Output of a DFT surrogate for known or invented materials (not simulated directly):

## monoclinic Ag2PuO4 (P2/m, #10)
ML-r2SCAN meta-GGA results
refractive index anisotropy (Δn): 0.48

## monoclinic Mg2VO3(PO4) (Cm, #8)
ML-r2SCAN meta-GGA results
refractive index anisotropy (Δn): 0.05

## monoclinic YbSbO4 (C2/c, #15)
ML-HSE06 hybrid DFT results
refractive index anisotropy (Δn): 0.06

## monoclinic Cu2ZrSe3 (C2/m, #12)
ML-HSE06 hybrid DFT results
refractive index anisotropy (Δn): 0.36

## rhombohedral Tl3PS3 (R3m, #160)
ML-r2SCAN and r2SCAN+rVV10 results
refractive index anisotropy (Δn): 0.12

## trigonal CsBiMoSe5 (P3, #143)
ML-HSE06 hybrid DFT results
refractive index anisotropy (Δn): 0.49

## orthorhombic Ag2SnTeS4 (Pmn21, #31)
ML-HSE06 hybrid DFT results
refractive index anisotropy (Δn): 0.45

## monoclinic SrLaAlSe4 (P21/m, #11)
ML-r2SCAN meta-GGA results
refractive index anisotropy (Δn): 0.10

## Ba2Co2O5 (Pnma)
ML-r2SCAN+U and HSE06 results
refractive index anisotropy (Δn): 0.12

## orthorhombic La3ScV4Ni2O18 (P212121, #19)
ML-r2SCAN meta-GGA results
refractive index anisotropy (Δn): 0.05

## TiGeTe4 (Cmc21)
ML-r2SCAN and r2SCAN+rVV10 results
refractive index anisotropy (Δn): 0.91

## tetragonal BaTa2O6 (P4/m, #83)
ML-HSE06 hybrid DFT results
refractive index anisotropy (Δn): 0.11

## tetragonal K2Ca2As3N3O12 (P4bm, #100)
ML-r2SCAN meta-GGA results
refractive index anisotropy (Δn): 0.04

## orthorhombic Ti7Ge3O20 (Cmmm, #65)
ML-r2SCAN, of the electrons alone, at long wavelengths results
refractive index anisotropy (Δn): 0.22

## CuI2 (P3m1)
ML-HSE06 hybrid DFT results
refractive index anisotropy (Δn): 0.85

## SrCr4MoO4F13 (P2/c)
ML-r2SCAN+U and HSE06 results
refractive index anisotropy (Δn): 0.33